Values estimated by a neural network (not first-principles results)

Calculations on the (0001) surface of MgPt6Zn in P-3 with ML-r2SCAN yield a surface energy of 1.4 J/m².
Calculations on Y3Rh2Ge in C2/c with ML-r2SCAN yield an energy of formation of -0.9 eV per atom.
Calculations on Na$_{6}$Pb$_{3}$P$_{4}$S$_{16}$ in #160 with ML-r²SCAN and r²SCAN+rVV10 yield a static permittivity of 15.
Calculations on YPd$_{2}$As$_{2}$(116) surface in #139 with ML-r2SCAN yield a work function of 4.1 eV.
Calculations on amorphous HfO$_{2}$ with a crystalline Mo$_{3}$Ti overlayer, with 7 interfacial O atoms per nm² with ML-r2SCAN (remark: a learned potential made the glass; this method failed a lab check) yield an effective work function of 4.2 eV.
Calculations on TlFeMo$_{2}$O$_{8}$ in #62 with ML-r²SCAN+U yield a static permittivity of 14.
With ML-DD-RSH-CAM with spin-orbit coupling, we obtain for Ca$_{3}$SnB$_{8}$Se$_{16}$ in #4 a predicted band gap of 2.8 eV.
With ML-r²SCAN+U, we obtain for AgCoO$_{2}$ in #194 an electronic permittivity of 9.
With ML-r2SCAN, we obtain for Zr$_{2}$TiN$_{4}$(110) surface in #10 an ionization potential of 4.6 eV.
With ML-r²SCAN+rVV10, we obtain for Fe2ScSbS5 in P-1 a predicted band gap of 0.4 eV.
Calculations on the (0001) surface of Mg2Ag12Al5 in R-3m with ML-RPBE yield an adsorption energy of OH by RPBE of -0.7 eV.
With ML-HSE06, we obtain for Ra3Al4O9 in P-1 a predicted band gap of 4.9 eV.
Calculations on the $\mathrm{O_{Hf}}$ defect in Ag$_{2}$HfO$_{3}$ in #8 with ML-HSE06 (remark: further charges may be stable) yield a transition level above valence band (+1/0) of 0.5 eV.
Calculations on a-Se$_{50}$Sb$_{38}$Ge$_{12}$ with ML-r²SCAN with HSE06's shift (remark: a learned potential made the glass; this method failed a lab check) yield a predicted Tauc gap of 0.9 eV.
Calculations on ordered Hg$_{0.75}$Cd$_{0.25}$F$_{2}$ in #221 with ML-r2SCAN yield a mean electron mass of 0.3 electron masses.
Calculations on Rb3K2AgSb2 in R-3m with ML-r²SCAN+rVV10 yield a hole mass of 2.4 m_e.
Calculations on amorphous Si54Sr39Mg7 oxide with ML-r2SCAN (remark: a learned potential made the glass) yield a formation energy of -3.1 eV/atom.
Calculations on InNbO$_{3}$ in #61 with ML-r2SCAN yield a mean electron mass of 0.9 electron masses.
With an ML model of the study of adsorption in HSE06 (starting from r²SCAN's structures), we obtain for Li$_{2}$SrC$_{3}$(001) surface in #139 an adsorption energy of O by HSE06 of 0.0 eV.
With ML-r2SCAN, we obtain for a-Al$_{2}$O$_{3}$-SiO$_{2}$-TiO$_{2}$ (40.8 mol% Al$_{2}$O$_{3}$ and 7 mol% TiO$_{2}$, balance SiO$_{2}$) (remark: a learned potential made the glass) a predicted gap with tail states of 3.3 eV.
With ML-r²SCAN with HSE06 band edges, we obtain for the Ta$_{2}$AlC/Ge (111) metal-semiconductor junction (remark: this method failed a lab check) an electron barrier of 0.5 eV.
Calculations on a-Ga$_{0.52}$Al$_{0.48}$O$_{0.81}$N$_{0.46}$ with ML-r²SCAN with HSE06's shift (remark: a learned potential made the glass; this method failed a lab check) yield a predicted Tauc gap of 3.4 eV.
Calculations on the SrTe (100)/LaYO$_{3}$ (100) interface with ML-r²SCAN+rVV10 (remark: this method failed a lab check) yield a work of separation of 0.7 J/m².
With ML-r2SCAN, we obtain for Sc$_{5}$Pd$_{2}$(11$\bar{2}$0) surface in #194 a work function of 3.3 eV.